# Output of a DFT surrogate for materials that may not exist

NGa5 (P6/mmm); ML-LDA; predicted band gap E_g: 0.00 eV
film of HgIn(11-20) on Sr3SiO5(110); ML-r²SCAN+rVV10 with HSE06 band edges (remark: this method failed a lab check); φ_Bn: 2.93 eV
PtAuTe3(10-2) surface (P21/m); ML-r²SCAN+rVV10; work function φ: 4.93 eV
La4Cu2O(10-2) surface (C2/m); ML-r²SCAN+rVV10; surface energy γ: 0.99 J m-2